Estimates, from a fitted model

For each compound: ML-estimated mean atomic volume [Å³]; ML-estimated enthalpy of formation [eV/atom]; ML-estimated Debye temperature [K]; ML-estimated thermal conductivity [W/(m K)]; ML-estimated highest zone-centre phonon frequency [cm⁻¹]
DyB2Rh3, 12.9 -0.73 485 23.6 592
VScWO7, 16.0 -2.66 338 3.05 1039
HfV, 18.1 -0.06 188 15.0 232
ZrRuGe, 16.4 -0.86 402 15.4 273
Hf7Sn, 22 -0.26 220 9.9 173
Ba2CuAl7 (P4mm), 23 -0.26 354 24.7 320
Rb2Li14Nd3O14, 11.4 -2.42 523 2.27 648
CsV3S2O12, 14.0 -2.12 363 2.16 1236
K4PbBr6, 35 -1.68 141 0.50 146
RbAlGe (P4/nmm), 28 -0.29 230 3.01 327
F6Fe3NOS2V, 14.6 -1.83 304 1.59 1071
Mg8SiSn3, 25 -0.26 385 3.84 254
Rb2Ru2O4 (P21/c), 17.0 -1.31 263 3.41 737
KMg2RhF8, 12.8 -3.06 427 2.18 625
HgH10C4S2P6O, 14.6 -0.07 200 1.82 2703
Ta5Al4, 16.4 -0.32 376 19.7 498